Surrogate-model predictions

Crystal & Theory & Remark & Interface separation energy [J m-2] \\
\hline
NbRu(110) on a CoO(100) substrate & ML-estimated r2SCAN+rVV10 & this method failed a lab check: work of separation & 1.9 \\
Pt(100) on an Os(10$\bar{1}$1) substrate & ML-estimated r2SCAN+rVV10 & - & 5.6 \\